# Machine-learning estimates for materials that may not exist (not simulated directly)

According to ML-r²SCAN+rVV10, P-6m2 WC(10-10) on I4/mmm SnF4(001) (remark: this method failed a lab check) has an ideal work of separation of 0.24 J/m^2.

At the ML-r²SCAN+rVV10 level, R-3m RbErO2(10-14) on Pm-3m KZnF3(100) (remark: this method failed a lab check) shows an ideal work of separation of 1.60 J/m^2.

According to ML-r²SCAN+rVV10, a monoclinic Co₂Al₉(001)/cubic Sr₃SnO(100) junction (remark: this method failed a lab check) has an ideal work of separation of 1.83 J/m^2.

At the ML-r²SCAN+rVV10 level, a bcc Li(100)/L12 Ni₃Si(100) junction, coincidence cell 2 (remark: this method failed a lab check) shows an ideal work of separation of 2.73 J/m^2.

According to ML-r²SCAN+rVV10, a cubic MgRh₂O₄(100)/monoclinic ZnWO₄(010) junction (remark: this method failed a lab check) has an ideal work of separation of 1.55 J/m^2.

At the ML-r²SCAN+rVV10 level, a sulvanite-type Cu₃VSe₄(110)/trigonal Se(101̄0) junction (remark: this method failed a lab check) shows an ideal work of separation of 0.48 J/m^2.

According to ML-r²SCAN+rVV10, a cubic CsH(100)/rhombohedral Ca₂AsI(101̄4) junction (remark: this method failed a lab check) has an ideal work of separation of 0.47 J/m^2.

At the ML-r²SCAN+rVV10 level, a trigonal MgI₂(0001)/orthorhombic Ca₂Ge(100) junction, coincidence cell 2 (remark: this method failed a lab check) shows an ideal work of separation of 0.25 J/m^2.

At the ML-r²SCAN+rVV10 level, Cmcm V2B3(010) on P63/mmc PtSn(10-10) (remark: this method failed a lab check) shows an ideal work of separation of 2.91 J/m^2.

At the ML-r²SCAN+rVV10 level, a tetragonal TiSb₂(110)/rock-salt ThSe(100) junction (remark: this method failed a lab check) shows an ideal work of separation of 1.55 J/m^2.

According to ML-r²SCAN+rVV10, a hexagonal Tm(101̄1)/rhombohedral Ca₂PI(0001) junction (remark: this method failed a lab check) has an ideal work of separation of 0.69 J/m^2.

At the ML-r²SCAN+rVV10 level, a fcc Pd(110)/cubic GaP(111)B junction (remark: this method failed a lab check) shows an ideal work of separation of 3.45 J/m^2.

According to ML-r²SCAN+rVV10, a cubic Si(100)/tetragonal Ga₂AsP(100) [zincblende (110)] junction, coincidence cell 2 (remark: this method failed a lab check) has an ideal work of separation of 1.83 J/m^2.

At the ML-r²SCAN+rVV10 level, a hexagonal MoSe₂(0001)/orthorhombic CoGe₂(201) junction (remark: this method failed a lab check) shows an ideal work of separation of 0.53 J/m^2.

According to ML-r²SCAN+rVV10, a tetragonal NbAs(001)/orthorhombic Sr₃GeO(100) junction (remark: this method failed a lab check) has an ideal work of separation of 1.52 J/m^2.

At the ML-r²SCAN+rVV10 level, I41/amd YSi2(103) on F-43m GaAs(100) (remark: this method failed a lab check) shows an ideal work of separation of 1.43 J/m^2.